Estimated by a model fitted to DFT

Compound; Space group; Case; Functional; Remark; Result
monoclinic HfO2; -; scandium incorporated on the hafnium sublattice paired with potassium in an interstitial position; estimated HSE06 hybrid DFT; -; binding energy (positive if they attract) (Sc_Hf(0) + K_i(+1) → Sc_Hf–K_i(+1)) 0.36 eV
alpha-Al2O3; R-3c, No. 167; gallium incorporated on the aluminum sublattice paired with iron in an interstitial position; surrogate HSE06 hybrid DFT; shallow levels aren't counted; transition level above valence band (+3/+2) 1.54 eV